Estimated by a model fitted to DFT

tetragonal Mo5Si3(110) grown on tetragonal Ga2AsP(100) [zincblende (110)] / ML-estimated r2SCAN+rVV10 (remark: this method failed a lab check: work of separation) / work per unit area to separate the interface into two free surfaces: 2.2 J/m^2
hexagonal Zr(0001) grown on trigonal La2O2Se(0001) / ML-estimated r2SCAN+rVV10 (remark: this method failed a lab check: work of separation) / work per unit area to separate the interface into two free surfaces: 1.7 J/m^2
orthorhombic ZrSi(001) grown on orthorhombic V2C(110) / ML-estimated r2SCAN+rVV10 / work per unit area to separate the interface into two free surfaces: 3.7 J/m^2
rhombohedral Ni3Se2(10-11) grown on L21 Co2FeAl(100) / ML-estimated r2SCAN+rVV10 / work per unit area to separate the interface into two free surfaces: 2.5 J/m^2